Al₁₆Ca₃Ni₁₃ (space group P4/mmm)
functional: ML-DFT-r2SCAN
Young's modulus (Y): 155 GPa

AlP₀.₆₂₅As₀.₃₇₅/Al₀.₁₂₅In₀.₈₇₅P heterojunction, pseudomorphic on GaAs(001)
functional: ML-HSE06+SOC
predicted band gap of In₀.₈₇₅Al₀.₁₂₅P: 1.7 eV

Ag₂AlCa₂GePt₄ (space group P-3m1)
functional: ML-DFT-r2SCAN
electronic DOS g(EF): 0.36 per eV per atom

CaGe₂HInSe₈Ti (space group P2₁)
functional: ML-r²SCAN+rVV10 and r²SCAN
square of the largest thickness-shear coupling factor k: 2 %